Machine-learning estimates, not calculations

{"compound": "β′-TaRu(110)/tetragonal Zr2Si(101)", "method": "ML-predicted r2SCAN+rVV10", "interfacial work of separation [J/m²]": 4.38}
{"compound": "fluorite CaF2(111)/orthorhombic CaSO4(100)", "method": "ML-predicted r2SCAN+rVV10", "interfacial work of separation [J/m²]": 0.45}
{"compound": "orthorhombic TiSi(110)/fcc Pt(111)", "method": "ML-predicted r2SCAN+rVV10", "interfacial work of separation [J/m²]": 4.33}
{"compound": "orthorhombic BaPd(111)/tetragonal MnAl(001)", "method": "ML-predicted r2SCAN+rVV10", "interfacial work of separation [J/m²]": 1.92}
{"compound": "CrB-type NiB(111)/monoclinic LuTaO4(010)", "method": "ML-predicted r2SCAN+rVV10", "remark": "this method failed a lab check: work of separation", "interfacial work of separation [J/m²]": 0.53}
{"compound": "SiC(110) [F-43m]/cubic C(111)", "method": "ML-predicted r2SCAN+rVV10", "interfacial work of separation [J/m²]": 5.92}
{"compound": "cubic SrPd2(111)/cubic Ca(110)", "method": "ML-predicted r2SCAN+rVV10", "interfacial work of separation [J/m²]": 1.81}
{"compound": "tetragonal Hf2Si(001)/tetragonal HgCdTe2(001) [zincblende (100)]", "method": "ML-predicted r2SCAN+rVV10", "remark": "this method failed a lab check: work of separation", "interfacial work of separation [J/m²]": 2.5}
{"compound": "tetragonal CoPt(100)/cubic Si(100)", "method": "ML-predicted r2SCAN+rVV10", "remark": "this method failed a lab check: work of separation", "interfacial work of separation [J/m²]": 3.96}
{"compound": "cubic Mg2Ge(111)/monoclinic In6S7(001)", "method": "ML-predicted r2SCAN+rVV10", "interfacial work of separation [J/m²]": 0.59}
{"compound": "Pt(001) on top of α-cristobalite-type SiO2(001)", "method": "ML-predicted r2SCAN+rVV10", "remark": "this method failed a lab check: a work of adhesion's change between two substrates", "interfacial work of separation [J/m²]": 1.85}
{"compound": "cubic Nb3Sn(111)/B2 PrMg(100)", "method": "ML-predicted r2SCAN+rVV10", "interfacial work of separation [J/m²]": 2.58}
{"compound": "cubic TiIr3(111)/triclinic CaGe2O5(010)", "method": "ML-predicted r2SCAN+rVV10", "remark": "this method failed a lab check: work of separation", "interfacial work of separation [J/m²]": 1.44}
{"compound": "tetragonal Ir3Si(101)/cubic TiIr3(111)", "method": "ML-predicted r2SCAN+rVV10", "interfacial work of separation [J/m²]": 5.64}
{"compound": "P63/mmc Ti2GaC(0001) on R-3c Cr2O3(01-12)", "method": "ML-predicted r2SCAN+rVV10", "remark": "this method failed a lab check: work of separation", "interfacial work of separation [J/m²]": 4.51}
{"compound": "tetragonal Ga2AsP(001) [zincblende (100)]/tetragonal PbClF(001)", "method": "ML-predicted r2SCAN+rVV10", "interfacial work of separation [J/m²]": 0.55}
{"compound": "TiAl(101) on TiSi(001) (FeB structure)", "method": "ML-predicted r2SCAN+rVV10", "remark": "this method has passed no lab check, and failed one on pairs that react", "interfacial work of separation [J/m²]": 3.05}
{"compound": "Pm-3m Mg3NF3(100) on P4/nmm BaHCl(101)", "method": "ML-predicted r2SCAN+rVV10", "interfacial work of separation [J/m²]": 0.85}
{"compound": "P42/mnm V8N(100) on I-42d AgAlS2(101)", "method": "ML-predicted r2SCAN+rVV10", "remark": "this method failed a lab check: work of separation", "interfacial work of separation [J/m²]": 2.64}
{"compound": "hexagonal LiPd(0001)/hexagonal Mg(0001)", "method": "ML-predicted r2SCAN+rVV10", "interfacial work of separation [J/m²]": 2.61}
{"compound": "Li(110) on top of KBr(001)", "method": "ML-predicted r2SCAN+rVV10", "remark": "this method failed a lab check: a work of adhesion's change between two substrates", "interfacial work of separation [J/m²]": 0.27}
{"compound": "NaTl-type LiGa(100)/cubic YSb(100)", "method": "ML-predicted r2SCAN+rVV10", "interfacial work of separation [J/m²]": 1.09}
{"compound": "hexagonal Re(10-10)/monoclinic NbAs2(001)", "method": "ML-predicted r2SCAN+rVV10", "interfacial work of separation [J/m²]": 3.92}
{"compound": "P63/mmc Zr3Al3C5(0001) on F-43m ZnTe(111)B", "method": "ML-predicted r2SCAN+rVV10", "remark": "this method failed a lab check: work of separation", "interfacial work of separation [J/m²]": 1.22}